Rough figures, taken from calculations and perturbed at random

According to approximate HSE06, a defect pair of an interstitial hydrogen atom and tin at a substitutional site in cubic diamond (C) has a binding energy of the complex (Sn(C)[0] + H(i)[+1] → (Sn(C)-H(i))[+1], positive means attraction) of 0.91 eV.
At the approximate HSE06 level, a defect pair of an interstitial hydrogen atom and a tin-for-germanium substitution in zinc blende SiGe (compositionally ordered alloy) (remark: Sn_Ge(0) can rearrange into a lower defect) shows a binding energy of the complex (E_F at midgap, positive means attraction) of 0.41 eV.
At the approximate HSE06 level, a defect pair of a tantalum-for-hafnium substitution and a carbon-for-oxygen substitution in ferroelectric orthorhombic HfO2 (remark: the host may rearrange around C_O–Ta_Hf(+5); the host may rearrange around C_O(+4)) shows a binding energy of the complex (C(O)[+4] + Ta(Hf)[+1] → (C(O)-Ta(Hf))[+5], positive means attraction) of 0.03 eV.
According to approximate HSE06, a defect pair of a sulfur-for-nitrogen substitution and a carbon-for-nitrogen substitution in zinc blende BN has a binding energy of the complex (C(N)[0] + S(N)[+1] → (C(N)-S(N))[+1], positive means attraction) of 0.73 eV.